{"formula": "KBaB5MoO12", "sg": "C2/c, No. 15", "xc": "ML-r²SCAN", "formation energy from the elements [eV/atom]": -2.61}
{"formula": "I4/mmm Ba2ZrO4(110) on I41/amd Mg2NF(001), fit 2", "xc": "ML-r2SCAN+rVV10 with HSE06 band edges", "VBM of the film relative to the substrate [eV]": -1.58}
{"formula": "NbAgK2S4", "sg": "Fddd, No. 70", "xc": "ML-HSE", "estimated E_gap [eV]": 3.06}
{"formula": "ZnBe2Fe2(114) surface", "sg": "I4/mmm, No. 139", "xc": "an ML model of the study of adsorption in HSE06 (starting from r2SCAN's structures)", "HSE06 adsorption energy of H [eV]": -0.72}
{"formula": "Rh3TiMg2(100) surface", "sg": "Cmmm, No. 65", "xc": "ML-r²SCAN", "work function Φ [eV]": 4.33}
{"formula": "Cs4O3", "sg": "P21/m, No. 11", "xc": "ML-r2SCAN+rVV10", "formation energy from the elements [eV/atom]": -1.20}
{"formula": "AlInTe3", "sg": "Cc, No. 9", "case": "Te antisite on the In site (Te_In)", "xc": "ML-HSE", "remark": "further charges may be stable", "(0/-) thermodynamic transition level above the valence band edge [eV]": 0.56}
{"formula": "P63/mcm Ti5Si3(10-10) on I4/mcm TlInSe2(110)", "xc": "ML-r2SCAN+rVV10 with HSE06 band edges", "remark": "this method failed a lab check", "Schottky barrier Φn [eV]": -0.14}
{"formula": "Ba4SiP4", "sg": "P42/nmc", "case": "(201) surface", "xc": "ML-r2SCAN+rVV10", "surface energy [J/m2]": 0.64}
{"formula": "In2ZnPt2(10-12) surface", "sg": "P-3m1, No. 164", "xc": "ML-r²SCAN", "work function Φ [eV]": 4.47}
{"formula": "CrHgMg14O16", "sg": "P4/mmm, No. 123", "xc": "ML-r2SCAN+U", "plasma energy [eV]": 1.62}
{"formula": "a-HfO2 covered by crystalline MoNi", "xc": "ML-r²SCAN", "remark": "a learned potential made the glass; this method failed a lab check", "gate electrode EWF [eV]": 4.24}
{"formula": "GeSi11C12", "sg": "R3m, No. 160", "xc": "ML-HSE06+D3", "estimated E_gap [eV]": 2.73}
{"formula": "BeK2O2", "sg": "C2/m, No. 12", "xc": "ML-r²SCAN", "incompressibility [GPa]": 37.7}
{"formula": "HfOTe", "sg": "I4/m, No. 87", "xc": "ML-r2SCAN+rVV10", "formation energy from the elements [eV/atom]": -2.35}
{"formula": "Ga4RhNi3", "sg": "I4/mmm, No. 139", "xc": "ML-r²SCAN", "shear modulus [GPa]": 50}